Provenance: each value below was estimated by a machine-learned model emulating the named method, and none was calculated or measured. Some random noise has been added.

Modelling a vacancy with four Sb on neighbouring lattice sites in Si after capturing Na at an interstitial site with ML-estimated HSE06, one finds that the trap binding energy (last interstitial only, all species neutral, positive if trapped) is 1.0 eV.
For a system consisting of the Be(0001)-on-rock salt-type KBr(110) interface carrying 11.6 atoms of Cl per square nanometre (remark: this method failed a lab check: a work of adhesion's change between two substrates), the ML-estimated r2SCAN+rVV10 work of separation after relaxation is about 0.5 J/m2.
Evaluating the film-substrate work of separation (including relaxation, with the impurity remaining on the surface where it is more stable) for Ta(110) on TiAl-ended antiperovskite-type Ti3AlN(001) with 8.9e14 atoms/cm² of F between them (remark: not checked against measurements) with ML-estimated r2SCAN gives 1.0 J/m2.
For the O-on-Se substitution in the first coordination shell of a single Ni interstitial in ZnSe (F-43m), the pair dissociation energy (energy needed to split the neutral pair into isolated neutral defects) at the ML-estimated HSE06 level of theory is 0.9 eV.
In ML-estimated HSE06, the pair binding strength (energy by which the neutral pair lies below its separate neutral constituents) associated with the H-on-O substitution and interstitial O on neighbouring sites in rock-salt MgO is 3.90 eV.
As for an interface holding S at 5.1 atoms per nm² between Ir(001) and ZrSiO4(100) (zircon structure) (remark: this method failed a lab check: a work of adhesion's change between two substrates), the work of separation (relaxed separated slabs minus the joined interface, per unit area, with the impurity on its preferred side) with ML-estimated r2SCAN+rVV10 comes out at 0.5 J/m2.
Note that the ML-estimated r2SCAN relaxed work of separation (impurity left on the energetically preferred surface) for an interface holding 1.0e15 S atoms per square centimetre between Ta(110) and baddeleyite-type HfO2(-111) (remark: not checked against measurements) is about 0.14 J/m2.
Within the ML-estimated r2SCAN+rVV10 approximation, the film-substrate work of separation (including relaxation, with the impurity remaining on the surface where it is more stable) for the Mo(110)/zircon-type ScPO4(100) junction incorporating 1.2e15 C atoms per square centimetre (remark: this method failed a lab check: a work of adhesion's change between two substrates) takes the value 0.7 J/m2.
This section concerns one P atom in place of a host O atom immediately neighbouring one Te atom in place of a host O atom in ZnO, whose defect-pair binding energy (all species neutral, positive for attraction) in ML-estimated HSE06 is about 0.3 eV.
Turning to an interface between PtSn4 and Si(110) containing substitutional Al on the Si site (remark: an idealized interface), the ML-estimated r2SCAN energy of segregation (dopant at the optimal interface site minus dopant in the semiconductor) amounts to about -1.3 eV.
The work of separation after relaxation obtained with ML-estimated r2SCAN+rVV10 for Au(111) on rock salt-type TiN(001) with 13.4 atoms/nm² of F between them (remark: this method has passed no lab check, and failed one on pairs that react) is 0.78 J/m².
We consider the Mn interstitial where CaGe (CrB type) meets Si(001) (remark: an idealized interface), for which the ML-estimated r2SCAN segregation energy per dopant atom is about -1.4 eV.
As for the C_i defect in the interfacial region of Hf/SiGe(001) (remark: an idealized interface), the dopant segregation energy with ML-estimated r2SCAN comes out at -2.5 eV.
Checked the ML-estimated HSE06 pair stabilization energy (energy saved by combining two neutral defects into a neutral complex) for the nearest-neighbour pair of Ag substituting for Ge and the Na_i defect in germanium and got about 1.39 eV.
Density functional theory with ML-estimated HSE06 puts the neutral-state binding energy for a defect pair in Si2N2O (Cmc21) with Mg at a site normally held by N next to the As-on-O substitution at 1.52 eV.
Using ML-estimated r2SCAN, we find that the interface segregation energy (lowest-energy interface site minus semiconductor bulk site) for one Be atom in place of a host Si atom at the SiGe(110) face beneath a layer of ScNi5 (remark: an idealized interface) is -0.9 eV.
